ML-r²SCAN+rVV10 gives VN(100) [Fm-3m] grown on RbH(100) [Fm-3m] (remark: this method failed a lab check) a work of separation of 0.49 J m-2.